Estimated by a model fitted to DFT

We ran estimated r2SCAN+rVV10 on a film of cubic Ca(110) on cubic ZnS(110) (remark: this method failed a lab check: work of separation) and found that its ideal work of separation is 1.71 J/m². When Pnnm PtGe2(110) on P4/mbm Mo3B2(201) is calculated with estimated r2SCAN+rVV10, the ideal work of separation is 2.89 J/m². When a film of cubic InSb(110) on tetragonal HgCdTe₂(112) [zincblende (110)] is calculated with estimated r2SCAN+rVV10, the ideal work of separation is 0.91 J/m². We ran estimated r2SCAN+rVV10 on a film of orthorhombic Pd₂B(010) on B2 TiRe(100) and found that its ideal work of separation is 4.46 J/m². We ran estimated r2SCAN+rVV10 on a film of tetragonal Sn(101) on rhombohedral Bi(0001) and found that its ideal work of separation is 0.56 J/m². We ran estimated r2SCAN+rVV10 on a film of tetragonal VNi₃(001) on cubic NaF(100) (remark: this method failed a lab check: work of separation) and found that its ideal work of separation is 0.56 J/m². We ran estimated r2SCAN+rVV10 on a film of hexagonal Cr₂AlC(0001) on cubic Cu₃Au(111) and found that its ideal work of separation is 3.86 J/m². When Fm-3m ThN(100) on P21212 Pd7Se4(010) is calculated with estimated r2SCAN+rVV10, the ideal work of separation is 3.18 J/m². When Im-3m Na(100) on Im-3m Li(111) is calculated with estimated r2SCAN+rVV10, the ideal work of separation is 0.64 J/m². We ran estimated r2SCAN+rVV10 on a film of ilmenite-type CaSnO₃(011̄2) on tetragonal HfO₂(101) and found that its ideal work of separation is 1.69 J/m². We ran estimated r2SCAN+rVV10 on a film of hexagonal V₂AlC(101̄0) on cubic SrMg(110) and found that its ideal work of separation is 1.48 J/m². We ran estimated r2SCAN+rVV10 on a film of bcc Li(100) on fluorite-type NiSi₂(110) and found that its ideal work of separation is 1.93 J/m². When P4/mbm YB4(110) on Pnma LaAsTe(100) is calculated with estimated r2SCAN+rVV10 (remark: this method failed a lab check: work of separation), the ideal work of separation is 2.33 J/m². We ran estimated r2SCAN+rVV10 on a film of rhombohedral Ca₂PI(0001) on orthorhombic MgB₄(100) and found that its ideal work of separation is 0.34 J/m². We ran estimated r2SCAN+rVV10 on a film of anti-ThCr2Si2-type La₂BiO₂(103) on rhombohedral Bi(0001) and found that its ideal work of separation is 0.55 J/m². We ran estimated r2SCAN+rVV10 on a film of β-Lu₂Si₂O₇(110) on hexagonal TlInS₂(0001) and found that its ideal work of separation is 0.28 J/m².